Surrogate-model predictions

ML-HSE run on hexagonal lanthana, magnesium–sodium complex (Mg(La)–Na(i)) finished: pairing energy (isolated defects minus complex) for Mg(La)^{×} + Na(i)^{•} ⇌ (Mg(La)-Na(i))^{•} = 0.52 eV
surrogate HSE run on bixbyite yttria, niobium–phosphorus complex (NbY–PY) finished: pairing energy (isolated defects minus complex) for Nb(Y)^{×} + P(Y)′′ ⇌ (Nb(Y)-P(Y))′′ = 1.12 eV
estimated HSE run on baddeleyite-type hafnia, indium–manganese complex (In(Hf)–Mn(i)) finished: pairing energy (isolated defects minus complex) for E_F at the CBM = 0 eV
surrogate HSE run on monoclinic ordered Hf0.5Zr0.5O2 (Pc), tantalum–oxygen complex (Ta(Zr)–O(i)), an ordered alloy finished: pairing energy (isolated defects minus complex) for E_F at the CBM = -0.25 eV
ML-estimated HSE run on tetragonal rutile stannic oxide, hafnium–zinc complex (HfSn–ZnSn) finished: pairing energy (isolated defects minus complex) for neutral defects = 0.52 eV
ML-estimated HSE run on gallium antimonide, oxygen–titanium complex (OSb–TiGa) finished: pairing energy (isolated defects minus complex) for O(Sb)′ + Ti(Ga)^{•} ⇌ (O(Sb)-Ti(Ga))^{×} = 0.87 eV
ML-predicted HSE run on gallium(III) nitride, carbon–hafnium complex (CGa–HfGa) finished: pairing energy (isolated defects minus complex) for C(Ga)^{•} + Hf(Ga)^{•} ⇌ (C(Ga)-Hf(Ga))^{••} = 0.04 eV
estimated HSE run on aluminum nitride, iron–iron complex (FeAl–FeAl) finished: pairing energy (isolated defects minus complex) for E_F at the VBM = -0.29 eV
ML-predicted HSE run on 4H-silicon carbide, antimony–oxygen complex (Sb(C)–O(i)) finished: pairing energy (isolated defects minus complex) for Sb(C)^{••} + O(i)^{•} ⇌ (Sb(C)-O(i))^{•••} = 0.16 eV
ML-estimated HSE run on β-Ga2O3 (C2/m), Mn on Ga's site next to Ti on Ga's site finished: pairing energy (isolated defects minus complex) for Mn(Ga)′ + Ti(Ga)^{×} ⇌ (Mn(Ga)-Ti(Ga))′ = 0.06 eV
ML-predicted HSE run on 2H-tungsten diselenide, carbon–strontium complex (CW–SrW) finished: pairing energy (isolated defects minus complex) for E_F at the VBM = 1.58 eV
ML-HSE run on gallium(III) arsenide, oxygen–nickel complex (O(As)–Ni(i)) finished: pairing energy (isolated defects minus complex) for O(As)^{•} + Ni(i)^{×} ⇌ (O(As)-Ni(i))^{•} = 0.5 eV
ML-HSE run on baddeleyite (zirconium dioxide), arsenic–yttrium complex (AsZr–YZr) finished: pairing energy (isolated defects minus complex) for As(Zr)^{•} + Y(Zr)′ ⇌ (As(Zr)-Y(Zr))^{×} = 0.48 eV
ML-HSE run on zinc(II) oxide, carbon–scandium complex (CO–ScZn) finished: pairing energy (isolated defects minus complex) for C(O)^{••••} + Sc(Zn)^{•} ⇌ (C(O)-Sc(Zn))^{•••••} = -1.62 eV
ML-HSE run on corundum (aluminum oxide), phosphorus–zirconium complex (PAl–ZrAl) finished: pairing energy (isolated defects minus complex) for neutral defects = 1.55 eV
estimated HSE run on hafnon (hafnium orthosilicate), phosphorus–strontium complex (PHf–SrHf) finished: pairing energy (isolated defects minus complex) for P(Hf)^{•} + Sr(Hf)′′ ⇌ (P(Hf)-Sr(Hf))′ = 1.19 eV